Approximate values from a learned model.

Compound & Symmetry & Case & Functional & Remark & VBM depth below vacuum [eV] \\
\hline
monoclinic USr$_5$O$_6$F$_2$H$_2$ (010) & C2/c, #15 & - & ML-r2SCAN+rVV10 & - & 3.42 \\
Cu1 O24 Pr15 & R-3, No. 148 & (40-41) slab & ML-r²SCAN & 4f levels left out & 5.19 \\
CuSc4Hf(AsO4)6 & Imm2 & (010) surface & ML-r²SCAN & - & 7.69 \\
orthorhombic Pb$_4$I$_2$GaAsO$_{13}$ (010) & Pmn2$_1$, #31 & - & ML-r²SCAN & - & 6.40 \\
ZrOTe & P4/nmm & (001) surface & ML-r2SCAN+rVV10 & - & 5.42 \\
monoclinic Sr$_2$CaCd$_4$Be$_2$N$_6$ (010) & Cm, #8 & - & ML-r²SCAN & - & 3.63 \\
cubic K$_2$CsFeF$_6$ (111) & Fm$\bar{3}$m, #225 & - & ML-r²SCAN & - & 5.13 \\
trigonal Tb$_2$HgO$_4$ (01$\bar{1}$1) & P$\bar{3}$m1, #164 & - & ML-r²SCAN & 4f levels left out & 5.83 \\
C6H15BrN2O4 & P21 & (001) surface & ML-r2SCAN+rVV10 & - & 6.06 \\
monoclinic Pb$_2$AlSbO$_6$ (10$\bar{1}$) & C2/c, #15 & - & ML-r²SCAN & - & 5.71 \\
K2NaCu3Bi3Te3O18 & P212121 & (110) surface & ML-r2SCAN+rVV10 & - & 5.17 \\
hexagonal LaHSe (0001) & P$\bar{6}$m2, #187 & - & ML-r2SCAN+D4 & - & 5.77 \\
InNbO3 & P2/c & (111) surface & ML-r²SCAN & - & 5.32 \\
SrZnSnS4 & Pmc21 & (010) surface & ML-r2SCAN+rVV10 & - & 6.15 \\
Al3AsS6 & P-31c & (11-20) surface & ML-r2SCAN+rVV10 & - & 6.15 \\
trigonal NaLiMoCl$_6$ (0001) & P$\bar{3}$1c, #163 & - & ML-r2SCAN+U+rVV10 & - & 7.32 \\